# ML estimates

| Formula | Space group | Functional | Optical absorption coefficient for vertical transitions at a wavelength of 589 nm [per μm] |
|---|---|---|---|
| NaMnAlH6 | P21/c | ML-r2SCAN shifted to the HSE06 gap | 0.0 |
| Ta₅BiO₁₀ | #12 | ML-r2SCAN+U shifted to the HSE06 gap | 19.4 |